These calculated values have been blurred a little, so none is exact.

The transition level below conduction band (+1/-1) that approximate HSE assigns to sulfur at the oxygen position next to lutetium at the hafnium position in m-hafnia (remark: a level of Lu_Hf–S_O may be missing) is 3.3 eV.
The transition level below conduction band (+1/0) that approximate HSE assigns to yttrium at the titanium position next to aluminum at the titanium position in anatase titania (remark: the host may rearrange around Al_Ti–Y_Ti(+1); a lower state of Al_Ti–Y_Ti(+1) may be missing) is about 2.52 eV.
We consider tungsten at the hafnium position next to silicon at the hafnium position in HfZrO4 (HZO) (Pc, ordered alloy structure), for which the approximate HSE transition level below conduction band (+2/+1) is about 2.67 eV.
The transition level below conduction band (+2/+1) that approximate HSE assigns to a boron vacancy next to carbon at the nitrogen position in hexagonal boron nitride (remark: C_N–v_B(+2) can rearrange into a lower defect; C_N–v_B(+1) can rearrange into a lower defect; C_N–v_B can rearrange into a lower defect) is about 3.4 eV.
At the approximate HSE level, the transition level below conduction band (+2/+1) for copper at an interstitial site next to silicon at the hafnium position in monoclinic hafnia (P21/c) is about 3.3 eV.
Our approximate HSE estimate of the transition level below conduction band (-1/-2) for magnesium at the silicon position next to carbon at the silicon position in β-silicon nitride (P63/m) is about 4.15 eV.
When lithium at an interstitial site next to hafnium at the silicon position in α-quartz silicon dioxide (remark: the host may rearrange around Hf_Si–Li_i(-1)) is treated with approximate HSE, the transition level below conduction band (+1/-1) is about 1.64 eV.
For lithium at an interstitial site next to yttrium at the hafnium position in monoclinic hafnia, the approximate HSE transition level below conduction band (+1/0) is 4.87 eV.
For Al on Hf's site in monoclinic HfO2 (P21/c) (remark: the host may rearrange around Al_Hf(+1)), the transition level below conduction band (+1/0) expected from approximate HSE is about 5.25 eV.
We consider C on Si's site next to Hf on Si's site in beta-Si3N4 (P63/m), for which the approximate HSE transition level below conduction band (0/-1) is about 2.5 eV.
Next is an indium vacancy next to beryllium at the gallium position in CuAu-type InGaAs2 (ordered alloy structure) (remark: Be_Ga–v_In(0) can rearrange into a lower defect; the host may rearrange around Be_Ga–v_In(0); Be_Ga–v_In can rearrange into a lower defect), where approximate HSE puts the transition level below conduction band (0/-2) at about 0.40 eV.
For reference, the approximate HSE transition level below conduction band (+2/+1) for Ti on Si's site next to interstitial N in 4H-SiC (P63mc) (remark: Ti_Si–N_i can rearrange into a lower defect) is 2.76 eV.
We report the approximate HSE transition level below conduction band (+2/+1) for titanium at the zirconium position next to gallium at the zirconium position in monoclinic zirconium dioxide (remark: the host may rearrange around Ga_Zr–Ti_Zr(+1); the host may rearrange around Ga_Zr–Ti_Zr(+2)) as 5.16 eV.
